crystal	space group	functional	work function [eV]
tetragonal FrRh2Sb2 (101) surface	I4/mmm, no. 139	ML-r²SCAN+rVV10	3.63